Estimates, from a fitted model

Columns: ML-estimated bandgap [electron volts]; ML-estimated melting point [K]; ML-estimated room-temperature thermal conductivity [W/(cm K)]; ML-estimated formation enthalpy [eV per atom]
BiCuOS0.63Se0.37 is 0.9 1226 0.0083 -0.76
Sr3Te9Bi3Sb is 0.33 1117 0.0067 -0.77
AuFe0.88Ni0.12O3 is 1.5 1191 0.051 -0.91
Sc10Se14O is 1.4 1741 0.0201 -2.01
P42nm MnCdTeBr6 is 2.7 675 0.0070 -0.81
GdP2InSn2Se8 is 1.3 991 0.0056 -0.63
PS0.5Te0.5 is 1.7 662 0.0191 -0.10
LaAlTe3 is 1.1 1318 0.0075 -1.21
BiSCl0.6I0.4 is 1.7 822 0.0071 -0.58
Zn0.93Hg0.07Te is 1.9 1396 0.0365 -0.56
CuAuCl4 is 1.6 523 0.0128 -0.53
K2MoBr0.3Cl5.7 is 1.7 758 0.0092 -1.66
Ba3CuPbO6 is 1.2 1585 0.0138 -2.12
Al0.68Ga1.32O3 is 5.7 1977 0.094 -2.68
P-42_1m Eu2CoGe2S6O is 2.0 1304 0.0137 -1.38
Tb4Te3S4 is 1.4 1704 0.0203 -1.93